{"compound": "MnCo4CuPd11", "space_group": "F-43m", "system": "(1 1 0) slab", "method": "ML-r2SCAN meta-GGA", "surface energy [J/m2]": 1.70}
{"compound": "MgS/In0.3125Al0.125Ga0.5625As0.9375P0.0625 on a (110) InP substrate", "method": "ML-HSE06+SOC", "remark": "this method failed a lab check", "hole barrier from the first layer into the second [eV]": -2.23}